Estimates for ideal, clean interfaces

formula; theory; remark; work of separation [J/m²]
I4/mmm WSi2(001) on Fm-3m LiI(100); surrogate r2SCAN+rVV10; this method failed a lab check: work of separation; 0.31
Ti8C5 (0001) on top of K3Sb (0001); surrogate r2SCAN+rVV10; this method failed a lab check: work of separation; 0.73
P4/mmm CuAu(110) on P63/mcm Zr5Al3C(10-10); surrogate r2SCAN+rVV10; -; 3.34
LuPd (110) on top of Ta2N (10-10); surrogate r2SCAN+rVV10; -; 3